Every entry in this file is a machine-learned estimate of what the listed functional would return, not a calculated or measured result. Some random noise has been added.

The ML-predicted r2SCAN data give the dopant segregation energy (positive if the dopant prefers the semiconductor interior to every interface site) for a single F interstitial in the interfacial region of NiSi/SiGe(100) (remark: an idealized interface) as -0.9 eV.
For the relaxed adhesion energy (work per area to split the interface, minimized over which surface keeps the impurity) for an overlayer of Co(0001) on VB(111) with N impurities at 1.4e15 cm⁻² at the buried interface (remark: this method has passed no lab check, and failed one on pairs that react), the ML-predicted r2SCAN+rVV10 value is about 2.5 J/m^2.
According to ML-predicted HSE06, the pair binding energy for neutral defects (energy cost of separating the pair) for the Cu-F pair (Cu_Be–F_O) in wurtzite BeO equals about 6.23 eV.
System: a single Pd interstitial bound to the dopant-decorated vacancy SbV in α-Ge; functional: ML-predicted HSE06; neutral-interstitial binding energy: 2.90 eV.
For a system consisting of the Pd(001)/SrMoO3(110) junction incorporating a sheet density of 1.0e15 P atoms per cm² (remark: this method has passed no lab check, and failed one on pairs that react), the ML-predicted r2SCAN+rVV10 relaxed film-substrate work of separation is 1.8 J/m^2.
Question: For the Zn_Si substitutional defect at the junction of Cr (bcc) and SiGe(100) (remark: an idealized interface), what is the interfacial segregation energy in ML-predicted r2SCAN? Answer: about -1.07 eV.
In the case of the complex formed by an Ag-on-Be substitution and a P-on-O substitution in wurtzite beryllium monoxide (P63mc), the association energy for neutral pair from neutral constituents (isolated defects minus complex) from ML-predicted HSE06 is about 2.8 eV.
Turning to an interface between Ni3Sn4 (relaxed from COD 2106093) and Si(111) containing the Au_i defect (remark: an idealized interface), the ML-predicted r2SCAN interface segregation energy (referenced to the dopant inside the semiconductor, negative if the best interface site attracts it) amounts to -3.09 eV.
Next is the As3CV cluster in Si (remark: all defects neutral), where ML-predicted HSE06 puts the total binding energy at about 5.97 eV.
For the relaxed interfacial work of separation for a film of In(101) on SrO(001) with F at 1.08 monolayer coverage at the interface (remark: this method failed a lab check: a work of adhesion's change between two substrates), the ML-predicted r2SCAN+rVV10 value is 1.2 J/m^2.
Q: What is the ML-predicted r2SCAN+rVV10 relaxed interfacial work of separation for an overlayer of Ga(010) on Sr-terminated SrVO3(001) with B impurities at 1.4e15 cm⁻² at the buried interface (remark: this method has passed no lab check, and failed one on pairs that react)? A: about 1.62 J/m^2.
